| Crystal | Symmetry | System | Functional | Remark | Result |
|---|---|---|---|---|---|
| yttrium hafnium selenide Y2HfSe5 | #62 | (101) surface | ML-r2SCAN+rVV10 | - | valence band maximum below the vacuum level 5.36 eV |
| Sr3Li2Ag4Sn3S12 | R3 | - | ML-HSE06 hybrid DFT | - | optical permittivity ε_opt 5.35 |
| Rh(100)/La2Hf2O7(110) | - | - | ML-r2SCAN+rVV10 | this method failed a lab check | W_sep 1.09 J m⁻² |
| Pd21Ge8 | I4/m | (310) surface | ML-r2SCAN meta-GGA | - | surface energy 1.43 J m⁻² |